ML-r²SCAN gives trigonal Y<sub>3</sub>Ge<sub>8</sub>Pd<sub>13</sub>Rh<sub>3</sub> (P3) an imaginary part of the dielectric constant due to interband transitions at 5 eV of 7.7.